Approximate values from a learned model for real and hypothetical materials (not simulated directly).

Task: estimate the ML-RPBE result for the (110) surface of LaNiMg4 (Cmcm).
Answer: oxygen adsorption energy calculated with the RPBE functional -2.34 eV

Task: estimate the ML-r2SCAN result for the (10-12) surface plane of MgI<sub>2</sub> (P-3m1, No. 164).
Answer: surface energy σ 0.13 J/m^2

Q: What does ML-r2SCAN give for In<sub>5</sub>Hf (P4/mmm, No. 123)?
A: The estimated E<sub>gap</sub> is 0.00 eV.

Q: What does ML-r2SCAN+rVV10 give for TlCaPS4 (P21/m) (remark: without LO-TO splitting)?
A: The highest optical phonon frequency at Γ is 568 cm⁻¹.

Task: estimate the ML-r2SCAN+rVV10 result for Sn<sub>3</sub>AlTa<sub>3</sub>Sc<sub>2</sub>O<sub>18</sub> (I-42m, No. 121).
Answer: bulk modulus 219 GPa

Q: What does ML-r2SCAN give for the interchange of one Fe atom and one Ba atom in Fe<sub>4</sub>BaP<sub>2</sub> (P4<sub>2</sub>/mnm, No. 136) (charge: 0)?
A: The formation energy of a close antisite pair is 4.17 eV.

Q: What does ML-r2SCAN+U+rVV10 and HSE06 give for Rb<sub>4</sub>Sb<sub>2</sub>PbCl<sub>12</sub> (R-3m, No. 166)?
A: The high-frequency relative permittivity is 3.37.

Task: estimate the ML-r2SCAN+U result for CrScO<sub>3</sub> (P2<sub>1</sub>3, No. 198).
Answer: hole effective mass 9.5 m₀

Q: What does ML-r2SCAN with HSE06 band edges give for Ta on top of ZnO(10-10) (remark: this method failed a lab check)?
A: The n-type Schottky barrier height is -0.18 eV.

Task: estimate the ML-r2SCAN result for eulytine (Bi<sub>4</sub>Si<sub>3</sub>O<sub>12</sub>).
Answer: hole effective mass 1.95 m₀

Q: What does ML-r2SCAN with HSE06 band edges give for HfAl<sub>3</sub> on top of GaN(0001) (remark: this method failed a lab check)?
A: The n-type Schottky barrier height is 0.29 eV.

Q: What does ML-r2SCAN+rVV10 give for CuAu(101) on Re-ended ReB2(0001) (rhenium diboride structure) (remark: this method failed a lab check)?
A: The ideal work of separation (W<sub>sep</sub>) is 3.64 J/m^2.